formula  theory  density ρ [g/cc]
amorphous Si$_{0.73}$Al$_{0.22}$Ti$_{0.05}$O$_{1.7}$N$_{0.13}$  an ML model of a learned potential  2.37